Machine-learning estimates (not simulated directly)

ScTi2CdGaS10 (P21/c, No. 14); ML-DFT-r2SCAN; m_h* 1.59 m_e